Estimated by a model fitted to DFT

NaTmS2(10-14) on strontium pyroniobate (010) was studied in estimated r2SCAN+rVV10, where its work of separation equals 0.8 J m-2. Within estimated r2SCAN+rVV10, Cmcm ScGe(001) on P63/mmc YSF(0001) (remark: this method failed a lab check: work of separation) is found to have a work of separation of 1.1 J m-2. nickel diantimonide (010) on lithium telluride (110) was studied in estimated r2SCAN+rVV10 (remark: this method failed a lab check: work of separation), where its work of separation equals 0.4 J m-2. tantalum diantimonide (10-1) on SrPd5(0001) was studied in estimated r2SCAN+rVV10, where its work of separation equals 2.7 J m-2. Within estimated r2SCAN+rVV10, cobalt monogermanide (001) on aluminum arsenide (100) (remark: this method failed a lab check: work of separation) is found to have a work of separation of 2.7 J m-2. nickel monosilicide (111) on copper diselenide (010) was studied in estimated r2SCAN+rVV10, where its work of separation equals 1.9 J m-2. the silver(001)–cobalt disilicide (110) (fluorite structure) interface was studied in estimated r2SCAN+rVV10 (remark: this method has passed no lab check, and failed one on pairs that react), where its work of separation equals 2.3 J m-2. P-6m2 WC(11-20) on Pm-3m HfIr3(111) was studied in estimated r2SCAN+rVV10, where its work of separation equals 5.8 J m-2. Within estimated r2SCAN+rVV10, Pm-3m Cu3Au(100) on I4/mmm TiH2(101) is found to have a work of separation of 2.6 J m-2. Within estimated r2SCAN+rVV10, P4/mmm TiAl(101) on Pm-3m SmRh(110) is found to have a work of separation of 3 J m-2. Within estimated r2SCAN+rVV10, cobalt monoboride (001) on Sr3SnO(100) is found to have a work of separation of 2.4 J m-2. arsenic telluride (001) on potassium trisulfide (100) was studied in estimated r2SCAN+rVV10, where its work of separation equals 0.3 J m-2.